# Estimates from a network trained on simulations for known or invented materials (not calculations)

Within ML-DFT-r2SCAN, FeSc2N4 [Ibam] is found to have a G of 83 GPa.

Within ML-r2SCAN+U, Co3Sr2O8 [P-1] is found to have a G of 53 GPa.

VInTiS3 [P21/m] was studied in ML-DFT-r2SCAN, where its G equals 27 GPa.

Within ML-DFT-PBEsol, Ti3C2N [Immm] is found to have a G of 212 GPa.

Sc3SiB5 [R32] was studied in ML-r2SCAN+rVV10, where its G equals 157 GPa.

Within ML-r2SCAN+U, CrZnF5 [C2/c] is found to have a G of 36 GPa.

In8W7Te15Zn7 [P-3] was studied in ML-DFT-r2SCAN, where its G equals 20 GPa.

YAl4Zn3Ag3Se [C2/m] was studied in ML-r2SCAN+rVV10, where its G equals 41 GPa.

Sr3Nb4V2Ag7Sb6 [C2/m] was studied in ML-DFT-r2SCAN, where its G equals 33 GPa.

ZnRh3MgSc [R3m] was studied in ML-DFT-r2SCAN, where its G equals 56 GPa.

ordered In0.5Ga1.5HgSe4 [I-4] was studied in ML-r2SCAN+rVV10, where its G equals 19 GPa.

Al2La5As [I4/mcm] was studied in ML-DFT-r2SCAN, where its G equals 21 GPa.

Within ML-DFT-r2SCAN, Ni2Rh5 [C2/m] is found to have a G of 123 GPa.

Within ML-DFT-r2SCAN, Nb2CuBS2 [P3m1] is found to have a G of 81 GPa.

Within ML-DFT-r2SCAN, AgZnBO3 [P-1] is found to have a G of 22 GPa.

Within ML-DFT (LDA), V6MgCaAs8 [P-3m1] is found to have a G of 63 GPa.